In place of calculations or measurements, all entries below give a machine-learned model's estimate of what the named method would yield. Some random noise has been added.

The ML-predicted r²SCAN separation energy per unit area (after relaxation, impurity kept on the side that minimizes the energy) for the Re(0001)/NbN(001) boundary decorated with Cl at 7.2 atoms per nm² (remark: not checked against measurements) is about 0.2 J m-2.
Note on the Sb(0001)/Sr-terminated SrMoO$_{3}$(001) junction incorporating 1.4e15 P atoms per square centimetre (remark: this method has passed no lab check, and failed one on pairs that react): relaxed work of separation (cost per unit area of detaching the film, with the impurity on the more favourable face) with ML-predicted r2SCAN+rVV10 is about 0.4 J m-2.
This section concerns NiAl(110) deposited over 3.1 atoms of F per square nanometre on VSi-terminated V$_{3}$Si(001) (remark: not checked against measurements), whose relaxed work of adhesion in ML-predicted r²SCAN is 1.7 J m-2.
In this work, the work of separation (relaxed separated slabs minus the joined interface, per unit area, with the impurity on its preferred side) for Cd(0001) on B-terminated ZrB$_{2}$(0001) with a sheet density of 9.6e14 H atoms per cm² between them (remark: not checked against measurements) at the ML-predicted r²SCAN level is 0.2 J m-2.
With ML-predicted r²SCAN, the interfacial work of separation for a film of Cr(110) on NiGe(210) with 7.0e14 N atoms per square centimetre at the interface (remark: not checked against measurements) is about 1.9 J m-2.
ML-predicted r²SCAN puts the work of separation (relaxed separated slabs minus the joined interface, per unit area, with the impurity on its preferred side) for the Bi(0001)-on-VC(001) interface carrying S at 1.83 monolayer coverage (remark: not checked against measurements) at about 0.2 J m-2.
